Surrogate-model predictions

1. monoclinic hafnium oxide (space group P2_1/c), pair made of beryllium in an interstitial position and a titanium atom occupying a hafnium lattice site (Be_i–Ti_Hf): ML-predicted HSE06 complex binding energy (energy released on pairing) for neutral pair from neutral constituents 1.53 eV
2. zinc-blende gallium phosphide (space group F-43m), pair made of an yttrium atom occupying a gallium lattice site and a nitrogen atom occupying a phosphorus lattice site (YGa–NP): ML-estimated HSE06 complex binding energy (energy released on pairing) for neutral pair from neutral constituents 0.61 eV
3. 4H-silicon carbide, pair made of chlorine in an interstitial position and a sulfur atom occupying a carbon lattice site (Cl_i–S_C): ML-estimated HSE06 complex binding energy (energy released on pairing) for S_C[0] + Cl_i[-] ⇌ (S_C-Cl_i)[-] 0.75 eV
4. rutile titanium dioxide (space group P4_2/mnm), pair made of nickel in an interstitial position and a vacancy on the titanium sublattice (Ni_i–V_Ti): estimated HSE06 complex binding energy (energy released on pairing) for Fermi level in the middle of the gap 1.36 eV